Compound & Space group & Theory & Electrical resistivity at 300 K [μΩ-cm] \\
\hline
tetragonal Ti7Ga4W2 & P4/mbm & ML-PBEsol + spin-orbit coupling & 107 \\